Estimated by a model fitted to DFT

Pmmn Ag3Sn(100) on Fm-3m GeTe(110) | ML-r2SCAN+rVV10 (remark: this method failed a lab check: work of separation) | W_sep: 0.86 J/m2
hexagonal molybdenum diselenide (0001) with an orthorhombic osmium diphosphide (001) overlayer | ML-r2SCAN+rVV10 | W_sep: 0.86 J/m2
trigonal magnesium chloride (0001) with a cubic silver(111) overlayer | ML-r2SCAN+rVV10 (remark: this method failed a lab check: work of separation) | W_sep: 0.31 J/m2
orthorhombic PdP2O6(010) with a cubic gold(111) overlayer | ML-r2SCAN+rVV10 (remark: this method failed a lab check: work of separation) | W_sep: 0.46 J/m2
orthorhombic Sr2In2O5(100) with a hexagonal rhodium monotelluride (10-10) overlayer | ML-r2SCAN+rVV10 (remark: this method failed a lab check: work of separation) | W_sep: 1.87 J/m2
cubic HfIr3(100) with a cubic MgCu2(100) overlayer | ML-r2SCAN+rVV10 | W_sep: 3.84 J/m2
I4/mmm Pt2Si(100) on I4/mmm In(110) | ML-r2SCAN+rVV10 | W_sep: 2.25 J/m2
cubic scandium monosulfide (100) with a tetragonal TiAlN2(001) [rock salt (100)] overlayer | ML-r2SCAN+rVV10 | W_sep: 1 J/m2
cubic MgPd(100) with a hexagonal zirconium(0001) overlayer | ML-r2SCAN+rVV10 | W_sep: 3.84 J/m2
tetragonal molybdenum disilicide (110) with a monoclinic niobium diarsenide (001) overlayer | ML-r2SCAN+rVV10 | W_sep: 3.05 J/m2
rhombohedral HgIn(10-14) with a hexagonal erbium(10-10) overlayer | ML-r2SCAN+rVV10 | W_sep: 2.52 J/m2
P63/mmc PdTe(0001) on Pm-3m LuPd(110) | ML-r2SCAN+rVV10 | W_sep: 2.66 J/m2
orthorhombic tantalum(V) nitride (001) with a monoclinic CuAl(10-1) overlayer | ML-r2SCAN+rVV10 (remark: this method failed a lab check: work of separation) | W_sep: 2.43 J/m2
cubic lead telluride (100) with a tetragonal zinc fluoride (100) overlayer | ML-r2SCAN+rVV10 | W_sep: 0.48 J/m2
Fd-3m ScNi2(111) on Fddd RuAl2(101) | ML-r2SCAN+rVV10 (remark: this method failed a lab check: work of separation) | W_sep: 4.24 J/m2
cubic YRh2(110) with a cubic cobalt disilicide (110) overlayer | ML-r2SCAN+rVV10 | W_sep: 4.19 J/m2